Surrogate-model predictions for real and hypothetical materials.

Within ML-r²SCAN, Y₅Ge₃/Si(100), with interfacial Al is found to have an interfacial energy γ of 0.18 J/m2.

Within ML-HSE06 with spin–orbit coupling, the GaAsSb (Sb content 31.25%)/InGaP (In content 50%) heterojunction (substrate: GaAs(001)) (remark: this method failed a lab check) is found to have a band offset CBM(In₀.₅Ga₀.₅P) − CBM(GaAs₀.₆₈₇₅Sb₀.₃₁₂₅) of 0.11 eV.

The Hf self-interstitial in Y₄Hf₃O₁₂ in P1, triclinic was studied in ML-DD-RSH-CAM (remark: further charges may be stable), where its acceptor ionization energy (0/−) equals 6.39 eV.

Within ML-r²SCAN, C₅H₃N₃O₅ in Pna2₁, orthorhombic (remark: without LO-TO splitting) is found to have a highest optical phonon frequency at Γ of 3198 cm⁻¹.

Mgᵢ migration in Sc₂Mg in I4/mmm, tetragonal (path: the easiest) was studied in ML-r2SCAN on a learned potential's paths, where its migration barrier Em equals 0.23 eV.

CsRbLu₂Pb₂Cl₁₂ in P1̄, triclinic was studied in ML-HSE06, on the structure from r2SCAN+rVV10, where its ε∞ (HSE06) equals 2.99.

Within ML-HSE06, on the structure from r2SCAN+rVV10, Ba3Bi4Sb2Te12 in R-3m is found to have an ε∞ (HSE06) of 17.0.

Within ML-r2SCAN+rVV10 with HSE06 band edges, C(100) (Fd3̄m) with a ZnS(110) (F4̄3m) overlayer is found to have a band offset VBM(ZnS) − VBM(C) of -1.05 eV.